All values below are estimates from a machine-learned model of what the named method would give, not calculations or measurements. Some random noise has been added.

For the segregation energy (final minus initial energy as the dopant leaves the semiconductor interior for the best interface site) for a substitutional Se atom at the interface of MoN on Si(110) (remark: an idealized interface), the surrogate r2SCAN value is about -2.2 eV.
In the surrogate r2SCAN description of a single Fe interstitial in the interfacial region of PdH/Ge(110) (remark: an idealized interface), the bulk-to-interface transfer energy (dopant energy at the best interface site minus that in the semiconductor) is -1.90 eV.
In the surrogate r2SCAN description of Na at an interstitial site where Ni3Ge (Cu3Au type) meets Si(001) (remark: an idealized interface), the dopant segregation energy (best interface site relative to the semiconductor interior, negative if the interface is preferred) is -2.35 eV.
When the N_Si substitutional defect in the interfacial region of Na/SiGe(110) (remark: an idealized interface) is treated with surrogate r2SCAN, the segregation energy (minimum dopant energy over interface sites minus its energy within the semiconductor) is about -2.2 eV.
Entry for a single Zn atom replacing Si located at the Si(110)/Yb boundary (remark: an idealized interface): surrogate r2SCAN segregation energy per atom (most stable interface position minus a position inside the semiconductor) = -2.1 eV.
Next is a single C interstitial placed at the V3Sn-on-Si(111) interface (remark: an idealized interface), where surrogate r2SCAN puts the segregation energy (final minus initial energy as the dopant leaves the semiconductor interior for the best interface site) at -2.2 eV.
If you need the bulk-to-interface segregation energy for substitutional B at the interface that Ge(111) forms with NiSi (remark: an idealized interface), surrogate r2SCAN gives about -0.2 eV.
Entry for substitutional B where NiGe meets SiGe(110) (remark: an idealized interface): surrogate r2SCAN segregation energy (energy change on moving the dopant from inside the semiconductor to its most stable interface site) = -0.9 eV.
Using surrogate r2SCAN, we find that the segregation energy (minimum dopant energy over interface sites minus its energy within the semiconductor) for the N-on-Ge substitution at the interface between VRh3 and Ge(001) (remark: an idealized interface) is about -2.0 eV.
The short answer is that the surrogate r2SCAN interfacial segregation energy (energy at the preferred interface site, taking the semiconductor interior as zero) for a single Cl interstitial at the interface of ZrMo2 (relaxed from COD 1522745) on Ge(111) (remark: an idealized interface) is about -3.0 eV.
With surrogate r2SCAN, the segregation energy (dopant energy at the best interface site minus that inside the semiconductor) for Mo at an interstitial site at the interface of Si(001) with an overlayer of Pd (remark: an idealized interface) is -2.2 eV.
In surrogate r2SCAN, the dopant segregation energy associated with one S atom in an interstitial position at an interface site in the ZrMo2/Si(111) stack (remark: an idealized interface) is -2.1 eV.
The surrogate r2SCAN value of the segregation energy (dopant energy at the best interface site minus that inside the semiconductor) for one B atom in an interstitial position placed at the Tm (hcp)-on-SiGe(110) interface (remark: an idealized interface) is about -2.8 eV.
When one Zn atom in an interstitial position where Hf5Ge3 meets Si(110) (remark: an idealized interface) is treated with surrogate r2SCAN, the interfacial dopant segregation energy is -2.6 eV.
For Bi at a site normally held by Si placed at the Zr2Si (relaxed from COD 2310931)-on-Si(111) interface (remark: an idealized interface), surrogate r2SCAN gives the interface segregation energy (referenced to the dopant inside the semiconductor, negative if the best interface site attracts it) as -0.53 eV.
Note on interstitial Mo placed at the Ru (hcp)-on-SiGe(110) interface (remark: an idealized interface): segregation energy (best interface site versus semiconductor bulk, negative values favour pile-up) with surrogate r2SCAN is -3.0 eV.
For a system consisting of Hf3Ge2 on Si(001) with the Cu interstitial at the interface (remark: an idealized interface), the surrogate r2SCAN energy of segregation (dopant at the optimal interface site minus dopant in the semiconductor) is -1.5 eV.
The surrogate r2SCAN result for the interface segregation energy (referenced to the dopant inside the semiconductor, negative if the best interface site attracts it) of a single Zn atom replacing Si at the plane of contact between NbC and Si(001) (remark: an idealized interface) is -1.7 eV.
